Within ML-r2SCAN with HSE06 band edges, N-terminated diamond(001) covered by Nb3Ir (remark: this method failed a lab check) is found to have an electron barrier of 3.39 eV. AlGaN2(000-1) covered by LaOs2 was studied in ML-r2SCAN with HSE06 band edges (remark: this method failed a lab check), where its electron barrier equals 2.44 eV. Within ML-r2SCAN with HSE06 band edges, NiZn on Ge(111) (remark: this method failed a lab check) is found to have an electron barrier of 0.57 eV. Ge(110) covered by YH2 was studied in ML-r2SCAN with HSE06 band edges (remark: this method failed a lab check), where its electron barrier equals 0.51 eV. Within ML-r2SCAN with HSE06 band edges, β-Ga2O3(100) covered by MnSi (remark: this method failed a lab check) is found to have an electron barrier of 0.24 eV. Within ML-r2SCAN with HSE06 band edges, Ti2In5 on AlGaN2(0001) (remark: this method failed a lab check) is found to have an electron barrier of 1.40 eV. Within ML-r2SCAN with HSE06 band edges, InP(001) covered by Ti2Pd (remark: this method failed a lab check) is found to have an electron barrier of 0.29 eV. Within ML-r2SCAN with HSE06 band edges, ZnO(000-1) covered by YIn (remark: this method failed a lab check) is found to have an electron barrier of -0.12 eV.